# Predictions of a model fitted to DFT

crystal; symmetry; system; method; remark; result
Ta0.59Hf0.26W0.15O2.445 glass; -; -; ML-r2SCAN+rVV10; a learned potential made the glass; mean bond length 1.98 Å
Cs2NaCo(CP)6; P21/c; -; ML-r2SCAN shifted to the HSE06 gap; -; direct absorption at 589 nm 0 per μm
ZnSc2TeO6; C2/c; -; ML-HSE06; -; estimated least direct gap with spin-orbit coupling 4.2 eV
ordered Ba0.25Ca0.75AgGeAuS4; C2; for T = 300 K; ML-r2SCAN+rVV10; -; lattice thermal conductivity in 100 nm grains 0.42 W/(m K)